Rough figures, taken from calculations and perturbed at random.

Our approximate r2SCAN estimate of the transition level above valence band (0/-1) for a pair made of a substitutional nitrogen dopant and a substitutional carbon dopant in elemental silicon-I is about 0.73 eV.
Approximate HSE06 puts the transition level above valence band (+1/0) for Zn on Y's site in cubic Y2O3 (Ia-3) (remark: the host may rearrange around Zn_Y(+1)) at about 0.4 eV.
Estimated transition level above valence band (+2/+1) for a pair made of an oxygen interstitial and a substitutional hafnium impurity at the aluminum site in α-aluminum(III) oxide (approximate r2SCAN): about -0.2 eV.
The transition level above valence band (+4/+3) obtained with approximate PBE0 for a pair made of a substitutional yttrium impurity at the zirconium site and a substitutional nitrogen impurity at the oxygen site in m-zirconium(IV) oxide is 0.9 eV.
Method: approximate PBE0; property: transition level above valence band (-3/-4); structure: a pair made of a vacancy on the boron sublattice and a substitutional beryllium impurity at the boron site in hexagonal boron nitride (remark: Be_B–v_B(-3) may not be converged; Be_B–v_B(-4) may not be converged; Be_B–v_B can rearrange into a lower defect); value: about 4.7 eV.
Result for N on O's site next to Ta on Hf's site in HfZrO4 (Pc, an ordered alloy), approximate PBE0 level, transition level above valence band (0/-1): about 6.10 eV.
Approximate r2SCAN transition level above valence band (0/-1) for a pair made of a substitutional indium impurity at the hafnium site and a substitutional calcium impurity at the hafnium site in monoclinic hafnium(IV) oxide (P2₁/c) (remark: the host may rearrange around Ca_Hf–In_Hf(0); the host may rearrange around Ca_Hf–In_Hf(-1)): 0.1 eV.
The table lists the approximate r2SCAN transition level above valence band (0/-1) for a substitutional hafnium impurity at the aluminum site in α-aluminum(III) oxide as about 6.90 eV.
What does approximate HSE06 give for the transition level above valence band (+1/0) of Cd on Ga's site next to Cd on Ga's site in wurtzite GaN (P63mc)? about 0.0 eV.
Modelling a pair made of a monovacancy and a substitutional germanium dopant in elemental silicon-I with approximate HSE06, one finds that the transition level above valence band (+1/0) is 0.24 eV.
The transition level above valence band (+1/0) obtained with approximate PBE0 for Ga on Zn's site next to Zn on Ga's site in InGaZnO4 (P2/m, an ordered alloy) is about 0.83 eV.
The approximate PBE0 data give the transition level above valence band (+1/0) for Sn on Hf's site next to interstitial O in monoclinic HfO2 (P21/c) as 1.28 eV.
This section concerns a pair made of a substitutional magnesium impurity at the hafnium site and a substitutional aluminum impurity at the zirconium site in ordered Hf₀.₅Zr₀.₅O₂ (Pc, compositionally ordered alloy) (remark: the host may rearrange around Al_Zr–Mg_Hf(0); the host may rearrange around Al_Zr–Mg_Hf(-1); Al_Zr–Mg_Hf can rearrange into a lower defect), whose transition level above valence band (0/-1) in approximate PBE0 is 1.9 eV.
The approximate r2SCAN functional places the transition level above valence band (-2/-3) for a pair made of fluorine in an interstitial position and a carbon interstitial in 4H-carborundum at about 2.68 eV.
